{"compound": "Zr2GeInS2", "space_group": "P-4m2", "method": "ML-r2SCAN", "elastic modulus c66 [GPa]": 81.3}
{"compound": "TaScC", "space_group": "C2/m", "method": "ML-r2SCAN", "elastic modulus c66 [GPa]": 61.4}
{"compound": "MgZnMn4N8", "space_group": "P4bm", "method": "ML-r²SCAN+U", "elastic modulus c66 [GPa]": 69.3}
{"compound": "Nd3Si2O8Br", "space_group": "C2/c", "method": "ML-r2SCAN", "elastic modulus c66 [GPa]": 48.1}
{"compound": "La3ScIn12", "space_group": "P4/mmm", "method": "ML-r2SCAN", "elastic modulus c66 [GPa]": 31.9}
{"compound": "GeSb", "space_group": "C2/m", "method": "ML-r²SCAN+rVV10", "elastic modulus c66 [GPa]": 23.1}
{"compound": "Zn4CuGa5", "space_group": "P4/m", "method": "ML-r2SCAN", "elastic modulus c66 [GPa]": 19.0}
{"compound": "La6Mg3Sn8Ge12Pt15", "space_group": "P-4m2", "method": "ML-r2SCAN", "elastic modulus c66 [GPa]": 40.0}
{"compound": "Y4ZnCuPd2", "space_group": "I4/mmm", "method": "ML-r2SCAN", "elastic modulus c66 [GPa]": 33.5}
{"compound": "MnNi9Ga2", "space_group": "P4/mmm", "method": "ML-r2SCAN", "elastic modulus c66 [GPa]": 136.1}
{"compound": "Zr2Mn4Si3Ge", "space_group": "P-42m", "method": "ML-r2SCAN", "elastic modulus c66 [GPa]": 94.0}
{"compound": "CdSb2S4", "space_group": "C2/m", "method": "ML-r²SCAN+rVV10", "elastic modulus c66 [GPa]": 17.9}
{"compound": "BaGa4Si5O17", "space_group": "P21/m", "method": "ML-r2SCAN", "elastic modulus c66 [GPa]": 62.9}
{"compound": "BeNb5C6", "space_group": "C2/m", "method": "ML-r2SCAN", "elastic modulus c66 [GPa]": 208.7}
{"compound": "Ba2Mg15Al7Fe7", "space_group": "P-1", "method": "ML-r2SCAN", "elastic modulus c66 [GPa]": 34.9}
{"compound": "Ni5Rh5Pt2", "space_group": "C2/m", "method": "ML-r2SCAN", "elastic modulus c66 [GPa]": 133.7}
{"compound": "Sr2Ni3AlGe4", "space_group": "P-4m2", "method": "ML-r2SCAN", "elastic modulus c66 [GPa]": 39.8}
{"compound": "Ba2Mn3InC4", "space_group": "P-4m2", "method": "ML-r2SCAN", "elastic modulus c66 [GPa]": 64.8}
{"compound": "Ga8Bi5Te7Au11", "space_group": "C2/m", "method": "ML-r²SCAN+rVV10", "elastic modulus c66 [GPa]": 19.5}
{"compound": "C4H10K2O12P4Zn2", "space_group": "P-1", "method": "ML-r²SCAN+rVV10", "elastic modulus c66 [GPa]": 17.5}
{"compound": "Ba2In5Sn3", "space_group": "P-4m2", "method": "ML-r2SCAN", "elastic modulus c66 [GPa]": 12.3}
{"compound": "ZrNbCo2", "space_group": "P4/mmm", "method": "ML-r2SCAN", "elastic modulus c66 [GPa]": 66.2}
{"compound": "Zr2CuPtSi3", "space_group": "Cmcm", "method": "ML-r2SCAN", "elastic modulus c66 [GPa]": 92.7}
{"compound": "ScCo2S2", "space_group": "I4/mmm", "method": "ML-r2SCAN", "elastic modulus c66 [GPa]": 80.6}
{"compound": "NiZrGa2", "space_group": "I4/mmm", "method": "ML-r2SCAN", "elastic modulus c66 [GPa]": 79.4}
{"compound": "MgInZn", "space_group": "Imma", "method": "ML-r2SCAN", "elastic modulus c66 [GPa]": 16.6}
{"compound": "Ba2LaZrO6", "space_group": "C2/m", "method": "ML-r2SCAN", "elastic modulus c66 [GPa]": 33.9}
{"compound": "ScHfW3C5", "space_group": "Pmma", "method": "ML-r2SCAN", "elastic modulus c66 [GPa]": 217.1}
{"compound": "K2Ag2ZrSe4", "space_group": "C222", "method": "ML-r²SCAN+rVV10", "elastic modulus c66 [GPa]": 14.2}
{"compound": "SrRh2S4", "space_group": "I41", "method": "ML-r2SCAN", "elastic modulus c66 [GPa]": 27.7}
{"compound": "Cu2MnAlTe4", "space_group": "I-42m", "method": "ML-r²SCAN+rVV10", "elastic modulus c66 [GPa]": 21.9}
{"compound": "Zr3Al2ZnNi2Ir5", "space_group": "Cm", "method": "ML-r2SCAN", "elastic modulus c66 [GPa]": 88.1}